Task: estimate the ML-r2SCAN+rVV10 result for a Ru (0001) coating on MoSi-terminated W5Si3-type Mo5Si3 (110) (remark: this method failed a lab check).
Answer: work of adhesion (at most twice the metal's surface energy) 5.1 J/m²

Task: estimate the ML-r2SCAN meta-GGA result for Al6Cu5In2Pt6Y (space group R-3).
Answer: lowest plasma frequency 3.62 eV